Rough figures, taken from calculations and perturbed at random.

Based on approximate r²SCAN, the segregation energy (from the interior of Ge) for an interstitial F atom at the GaAs-on-Ge(110) interface (impurity sheet density 1.46×10¹⁴ cm⁻²) is estimated at about -0.27 eV.
The approximate HSE result for the binding energy (positive if they attract) (between neutral defects) of a N substitutional neighboring a Pt substitutional (N<sub>Si</sub>–Pt<sub>Si</sub>) in diamond cubic Si (Fd-3m) is 1.36 eV.
For Si in Ru at 400 K, we find the approximate r²SCAN segregation energy at the deepest site to be -1.3 eV.
With the approximate r²SCAN functional, the metastable transition level above valence band (+4/+3) for C incorporated on the N sublattice neighboring Ca incorporated on the Ga sublattice (C<sub>N</sub>–Ca<sub>Ga</sub>) in α-GaN (remark: C_N–Ca_Ga(+4) may not be converged) works out to 0.1 eV.
For a system consisting of vacancy-mediated Zn diffusion on the Zr sublattice in cubic zirconium nitride ZrN (Fm-3m, rock-salt) (remark: The lowest form has the vacancy as far from the guest as the definition allows, so they may repel, and be kept together only by the definition), the approximate r²SCAN top of the highest hop in which the guest moves is about 0.07 eV.
For iridium in silver at 550 K, the segregation energy at the deepest site expected from approximate r²SCAN is about -0.2 eV.
Entry for C in place of N at the interface of In0.25Ga0.75N on GaN(0001) (2.85×10¹⁴ per cm²): approximate HSE partition energy (inside In0.25Ga0.75N less inside GaN) = -0.1 eV.
